According to ML-r²SCAN+U, BaTaV2O8 (No. 1) has an effective mass of a hole (m*h) of 8 m_e.

At the ML-r2SCAN meta-GGA level, a (10-10)-oriented surface of TaSn4 (No. 152) shows a workfunction of 4.2 eV.